Machine-learned estimates follow: all values approximate what the named method would give, and none is a calculation or measurement. Some random noise has been added.

Within the ML-r2SCAN+rVV10 approximation, the relaxed work of separation (impurity left on the energetically preferred surface) for V(110) on TiO2(100) (rutile structure) with Al at an areal density of 8.6 nm^-2 between them (remark: this method failed a lab check: a work of adhesion's change between two substrates) takes the value 1.98 J/m2.
The ML-r2SCAN+rVV10 prediction for the relaxed interfacial work of separation of an overlayer of Cu(111) on B2O3(01-11) (trigonal boria structure) with S at 1/4 monolayer coverage at the buried interface (remark: this method failed a lab check: a work of adhesion's change between two substrates) is 0.4 J/m2.
Evaluating the impurity-modified work of separation for a layer of Au(001) on a substrate of TaN-ended Ta2N(10-11) (ε-Fe2N structure) with 9.9e14 atoms/cm² of Al sandwiched between them (remark: this method has passed no lab check, and failed one on pairs that react) with ML-r2SCAN+rVV10 gives about 2.70 J/m2.
For AgMg(110) in contact with MoB2(10-14) (rhombohedral MoB2 structure) across an interface containing Cl at an areal density of 10.7 nm^-2 (remark: not checked against measurements), we find the ML-r2SCAN interfacial work of separation to be 0.3 J/m2.
Here the relaxed separation energy per unit area for In(101) on orthorhombic perovskite-type LaGaO3(120) with an amount of F equivalent to 1.25 ML where the two meet (remark: not checked against measurements) is given by ML-r2SCAN as about 1.3 J/m².
